At the ML-r2SCAN with HSE06 band edges level, the Yb–6H-SiC(0001) interface (remark: this method failed a lab check) shows an n-type barrier height of 1.02 eV.
According to ML-r2SCAN with HSE06 band edges, the CoSn2–GaN(10-10) interface (remark: this method failed a lab check) has an n-type barrier height of 1.15 eV.
At the ML-r2SCAN with HSE06 band edges level, the PtAl2–GaSb(001) interface (remark: this method failed a lab check) shows an n-type barrier height of 0.39 eV.
According to ML-r2SCAN with HSE06 band edges, the V3Pt–Ge(110) interface (remark: this method failed a lab check) has an n-type barrier height of 0.58 eV.
At the ML-r2SCAN with HSE06 band edges level, TiRe on CdS(10-10) (remark: this method failed a lab check) shows an n-type barrier height of 0.08 eV.
At the ML-r2SCAN with HSE06 band edges level, the PtSn4–c-BN(110) interface (remark: this method failed a lab check) shows an n-type barrier height of 2.28 eV.
At the ML-r2SCAN with HSE06 band edges level, the Fe5Si3–α-Ga2O3(0001) interface (remark: this method failed a lab check) shows an n-type barrier height of 0.60 eV.
At the ML-r2SCAN with HSE06 band edges level, Hf2Ni on AlGaN2(0001) (remark: this method failed a lab check) shows an n-type barrier height of 0.89 eV.
According to ML-r2SCAN with HSE06 band edges, the ScRh–c-BN(001) interface (remark: this method failed a lab check) has an n-type barrier height of 3.30 eV.
At the ML-r2SCAN with HSE06 band edges level, HfN on Si(111), with segregated Zr (remark: this method failed a lab check) shows an n-type barrier height of 0.40 eV.
At the ML-r2SCAN with HSE06 band edges level, the YNi5–SiGe(001) interface (remark: this method failed a lab check) shows an n-type barrier height of 0.54 eV.
According to ML-r2SCAN with HSE06 band edges, the Fe–ZnTe(001) interface (remark: this method failed a lab check) has an n-type barrier height of 1.43 eV.
At the ML-r2SCAN with HSE06 band edges level, the ScNi2–InAs(001) interface (remark: this method failed a lab check) shows an n-type barrier height of -0.55 eV.
At the ML-r2SCAN with HSE06 band edges level, the MoP–SiGe(001) interface (remark: this method failed a lab check) shows an n-type barrier height of 0.68 eV.
At the ML-r2SCAN with HSE06 band edges level, the NbRh–CdS(0001) interface (remark: this method failed a lab check) shows an n-type barrier height of -0.10 eV.
At the ML-r2SCAN with HSE06 band edges level, the Ta2Co–CdSe(000-1) interface (remark: this method failed a lab check) shows an n-type barrier height of 0.19 eV.
At the ML-r2SCAN with HSE06 band edges level, the YZn12–ZnO(000-1) interface (remark: this method failed a lab check) shows an n-type barrier height of 0.04 eV.
According to ML-r2SCAN with HSE06 band edges, the VPd3–CdZnTe2(001) interface (remark: this method failed a lab check) has an n-type barrier height of 0.80 eV.
According to ML-r2SCAN with HSE06 band edges, the Y5Ge3–In2AsP(001) interface (remark: this method failed a lab check) has an n-type barrier height of -0.28 eV.
According to ML-r2SCAN with HSE06 band edges, the Rh2Sb–ZnS(110) interface (remark: this method failed a lab check) has an n-type barrier height of 1.70 eV.
According to ML-r2SCAN with HSE06 band edges, the Cr3Ge–3C-SiC(110) interface (remark: this method failed a lab check) has an n-type barrier height of 0.49 eV.
According to ML-r2SCAN with HSE06 band edges, the ZrOs–diamond(110) interface (remark: this method failed a lab check) has an n-type barrier height of 4.36 eV.
According to ML-r2SCAN with HSE06 band edges, the Ti3Pt–β-Ga2O3(001) interface (remark: this method failed a lab check) has an n-type barrier height of -0.10 eV.
According to ML-r2SCAN with HSE06 band edges, the La5Si3–4H-SiC(0001) interface (remark: this method failed a lab check) has an n-type barrier height of 1.06 eV.
At the ML-r2SCAN with HSE06 band edges level, TiPdGe on Ge(111) (remark: this method failed a lab check) shows an n-type barrier height of 0.56 eV.
At the ML-r2SCAN with HSE06 band edges level, the Nb3Sn–InGaAs2(001) interface (remark: this method failed a lab check) shows an n-type barrier height of -0.04 eV.
According to ML-r2SCAN with HSE06 band edges, ScCo on InAlP2(001) (remark: this method failed a lab check) has an n-type barrier height of 0.81 eV.
According to ML-r2SCAN with HSE06 band edges, the Zr2Si–BP(110) interface (remark: this method failed a lab check) has an n-type barrier height of 1.24 eV.
At the ML-r2SCAN with HSE06 band edges level, the AuCu–AlP(001) interface (remark: this method failed a lab check) shows an n-type barrier height of 0.90 eV.
According to ML-r2SCAN with HSE06 band edges, the Cu–Ge(110) interface (remark: this method failed a lab check) has an n-type barrier height of 0.52 eV.
According to ML-r2SCAN with HSE06 band edges, Fe5Si3 on c-BN(001) (remark: this method failed a lab check) has an n-type barrier height of 3.22 eV.
At the ML-r2SCAN with HSE06 band edges level, the LaSi–GaAs(001) interface (remark: this method failed a lab check) shows an n-type barrier height of 0.32 eV.